Rough figures, taken from calculations and perturbed at random.

[approximate DFT-r2SCAN] The 3D migration energy Em (upper bound) for Fe hopping between interstitial positions in corundum Al2O3 (No. 167, q = +2) (remark: At the highest saddle the closed shell isn't the lowest electronic state; If the spin changes on the way, to 4 unpaired electrons, the barrier in r2SCAN could be as low as 3.06 eV; If the spin changes on the way, to 4 unpaired electrons, the barrier in HSE06 could be as low as 2.54 eV; If the spin changes on the way, to 2 unpaired electrons, the barrier in r2SCAN in the smaller cell could be as low as 3.61 eV) is 4.57 eV.
The 3D migration energy Em (upper bound) that approximate DFT-r2SCAN assigns to vacancy-mediated Ga diffusion on the Ti sublattice in hcp Ti (No. 194) is 1.17 eV.
Applied to Ru hopping between interstitial positions in rutile GeO2 (No. 136, q = +2), approximate DFT-r2SCAN gives the 3D migration energy Em (upper bound) as 2.8 eV.
The approximate DFT-r2SCAN number for the 3D migration energy Em (upper bound) of S hopping between interstitial positions in ordered ferroelectric Hf0.5Zr0.5O2 (No. 7, q = +2) is 1.71 eV.
Approximate DFT-r2SCAN 3D migration energy Em (upper bound) for Zr hopping between interstitial positions in hexagonal La2O3 (No. 164, q = +4): about 2.49 eV.
With the approximate DFT-r2SCAN functional, the 3D migration energy Em (upper bound) for vacancy-mediated N diffusion on the O sublattice in hexagonal La2O3 (No. 164, q = -1) (remark: At the highest saddle the closed shell isn't the lowest electronic state) works out to about 1.96 eV.
As for vacancy-mediated S diffusion on the O sublattice in corundum Al2O3 (No. 167, q = 0) (remark: At the highest saddle the closed shell isn't the lowest electronic state), the 3D migration energy Em (upper bound) with approximate DFT-r2SCAN comes out at 5.21 eV.
Our approximate DFT-r2SCAN estimate of the 3D migration energy Em (upper bound) for vanadium hopping between interstitial positions in hexagonal La2O3 (No. 164, q = +5) (remark: The lowest form's or the saddle's largest moves, in the smaller cell and then in HSE06, add up to over 0.8 Å, so HSE06's value is less sure) is 2.35 eV.
The entry for Br hopping between interstitial positions in tetragonal SnO (No. 129, q = +1) records the approximate DFT-r2SCAN 3D migration energy Em (upper bound) as 2.54 eV.
The approximate DFT-r2SCAN data give the 3D migration energy Em (upper bound) for Zn hopping between interstitial positions in orthorhombic YF3 (No. 62, q = +2) as about 1.8 eV.
Using approximate DFT-r2SCAN, we find that the upper bound to the energy barrier for 2D migration in the (1 0 0) plane for Zn hopping between interstitial positions in θ-Al2O3 (No. 12, q = 0) is 2.23 eV.
What does approximate DFT-r2SCAN give for the 3D migration energy Em (upper bound) of Ti hopping between interstitial positions in rutile GeO2 (No. 136, q = +4) (remark: In r2SCAN a form with the displaced host atom further from the guest, or the host further rearranged, lies up to 0.3 eV below the lowest compact form)? about 0.84 eV.
Within approximate DFT-r2SCAN, the upper bound to the energy barrier for 2D migration in the (1 0 0) plane for vacancy-mediated Zr diffusion on the Al sublattice in θ-Al2O3 (No. 12, q = -2) comes to 2.71 eV.
Note on C hopping between interstitial positions in β-Si3N4 (No. 176, q = -2): 3D migration energy Em (upper bound) with approximate DFT-r2SCAN is 3.09 eV.
